Formula; Space group; Functional; Result
TiS2/1L-PtS2 contact; -; ML-r2SCAN+rVV10; rigid work of separation 0.26 J m⁻²
CeO8Sr6; Fm-3m; ML-r2SCAN+rVV10; incompressibility 88 GPa
CuMgO10Si4; P4/ncc; ML-r2SCAN+U; electron band mass 34 m0
CsF2FeHO4P; C2221; ML-r2SCAN+U and HSE06; high-frequency dielectric constant 2.64